These notes report only estimates from a machine-learned model of what the named methods would give, not calculations or measurements. Some random noise has been added.

The short answer is that the ML-estimated r2SCAN interfacial dopant segregation energy for substitutional Sb on the Si site at the boundary between Si(110) and a film of Zr5Te4 (relaxed from COD 8101423) (remark: an idealized interface) is -1.2 eV.
We report the ML-estimated r2SCAN minimum segregation energy (interface minus semiconductor interior, at the most favourable site) for the Y5Ge3/Si(111) heterointerface hosting Ni at an interstitial site (remark: an idealized interface) as about -1.0 eV.
For W5Si3 (W5Si3 type) on Si(111) with B at an interstitial site at the interface (remark: an idealized interface), the segregation energy (negative when the best interface site is more stable than a site inside the semiconductor) expected from ML-estimated r2SCAN is -3.0 eV.
We report the ML-estimated r2SCAN interface segregation energy (referenced to the dopant inside the semiconductor, negative if the best interface site attracts it) for substitutional Sb where Os meets Si(100) (remark: an idealized interface) as about -1.06 eV.
Going by ML-estimated r2SCAN, the segregation energy (energy change on moving the dopant from inside the semiconductor to its most stable interface site) for the Tm0.7Al0.3O0.91N0.39/SiGe3(001) heterointerface hosting an extra B atom between lattice sites (remark: an idealized interface; a learned potential made the glass) should be -3.4 eV.
For the segregation energy per atom (most stable interface position minus a position inside the semiconductor) of Ga at a site normally held by Si at an interface site in the Ca (fcc)/Si(100) stack (remark: an idealized interface), ML-estimated r2SCAN yields -1.0 eV.
For a single Ni interstitial at the Si(100) face beneath a layer of Sn0.6Zn0.4O1.6 (remark: an idealized interface; a learned potential made the glass), ML-estimated r2SCAN gives the segregation energy (best interface site versus semiconductor bulk, negative values favour pile-up) as about -0.2 eV.
Next is the Al (fcc)/SiGe(110) interface with the Zr interstitial (remark: an idealized interface), where ML-estimated r2SCAN puts the dopant segregation energy (best interface site relative to the semiconductor interior, negative if the interface is preferred) at about -1.77 eV.
For an interstitial Zn atom in the interfacial region of Ag/Si(110) (remark: an idealized interface), the dopant segregation energy (best interface site relative to the semiconductor interior, negative if the interface is preferred) expected from ML-estimated r2SCAN is about -2.2 eV.
The entry for the F_i defect at the plane of contact between Al0.8Y0.2O1.5 and Ge(100) (remark: an idealized interface; a learned potential made the glass) records the ML-estimated r2SCAN segregation energy (minimum dopant energy over interface sites minus its energy within the semiconductor) as about -1.9 eV.
The ML-estimated r2SCAN value of the dopant segregation energy for the Co_i defect located at the Ge(100)/RhGe boundary (remark: an idealized interface) is -2.16 eV.
Here the interface segregation energy (lowest-energy interface site minus semiconductor bulk site) for one W atom in an interstitial position sitting between the WGe2 film and the Si(100) surface (remark: an idealized interface) is given by ML-estimated r2SCAN as about -2.63 eV.
What does ML-estimated r2SCAN give for the segregation energy per atom (most stable interface position minus a position inside the semiconductor) of an extra C atom between lattice sites at the interface of SiGe3(001) with an overlayer of SiO2 (remark: an idealized interface; a learned potential made the glass)? -0.7 eV.
We report the ML-estimated r2SCAN interfacial segregation energy (energy at the preferred interface site, taking the semiconductor interior as zero) for the Pd2Ge/Si(111) heterointerface hosting Ti at an interstitial site (remark: an idealized interface) as about -1.3 eV.
The dopant segregation energy (positive if the dopant prefers the semiconductor interior to every interface site) obtained with ML-estimated r2SCAN for the O_i defect placed at the In0.9P0.1O1.6-on-Si(100) interface (remark: an idealized interface; a learned potential made the glass) is about -1.10 eV.
